Neural-network predictions (not first-principles results)

ML-r2SCAN+rVV10 run on monolayer PtTe2 on Sn(100) finished: unrelaxed work of separation W_sep = 0.53 J m-2
ML-r2SCAN+rVV10 run on Bi(01-12)/1L-SnS2 junction finished: unrelaxed work of separation W_sep = 0.34 J m-2
ML-r2SCAN+rVV10 run on IrO2(110)/1L-BiOCl junction finished: unrelaxed work of separation W_sep = 0.82 J m-2
ML-r2SCAN+rVV10 run on Zn(10-10)/1L-PbI2 junction finished: unrelaxed work of separation W_sep = 0.25 J m-2
ML-r2SCAN+rVV10 run on Cu3Au(111)/1L-WSSe (S side down) junction finished: unrelaxed work of separation W_sep = 0.72 J m-2
ML-r2SCAN+rVV10 run on Pb(110)/1L-Bi2Te3 junction finished: unrelaxed work of separation W_sep = 0.45 J m-2
ML-r2SCAN+rVV10 run on monolayer Bi2Te3 on CuZn(110) finished: unrelaxed work of separation W_sep = 0.79 J m-2
ML-r2SCAN+rVV10 run on HfN(100)/1L-WSSe (S side down) junction finished: unrelaxed work of separation W_sep = 1.42 J m-2
ML-r2SCAN+rVV10 run on monolayer HfS2 on Tl(0001) finished: unrelaxed work of separation W_sep = 0.56 J m-2
ML-r2SCAN+rVV10 run on monolayer Bi2Se3 on Co(0001) finished: unrelaxed work of separation W_sep = 1.94 J m-2
ML-r2SCAN+rVV10 run on monolayer Bi2Se3 on ZrC(100) finished: unrelaxed work of separation W_sep = 0.57 J m-2
ML-r2SCAN+rVV10 run on monolayer Bi2Te3 on Rh(111) finished: unrelaxed work of separation W_sep = 1.89 J m-2
ML-r2SCAN+rVV10 run on monolayer ZrSe2 on Bi(0001) finished: unrelaxed work of separation W_sep = 0.33 J m-2
ML-r2SCAN+rVV10 run on monolayer α-In2Se3 (octahedral In down) on Ni(110) finished: unrelaxed work of separation W_sep = 3.04 J m-2
ML-r2SCAN+rVV10 run on Al(111)/1L-SnS junction finished: unrelaxed work of separation W_sep = 0.54 J m-2
ML-r2SCAN+rVV10 run on 1T-TaSe2/1L-α-In2Se3 (tetrahedral In down) junction finished: unrelaxed work of separation W_sep = 0.25 J m-2